# Machine-learning estimates for known or invented materials (not first-principles results)

formula	space group	method	remark	result
CdSn2Te8At2Pb6	No. 14	ML-HSE06	-	electronic permittivity 16
FeSbO4	No. 65	ML-r2SCAN+U	without LO-TO splitting	highest zone-center phonon frequency 766 cm⁻¹
CaC2S2O6F6	No. 148	ML-r2SCAN+rVV10	-	bulk modulus 13 GPa
film of crystalline Ti3HfN4 on amorphous alumina	-	ML-r²SCAN	a learned potential made the glass; this method failed a lab check	effective work function 3.3 eV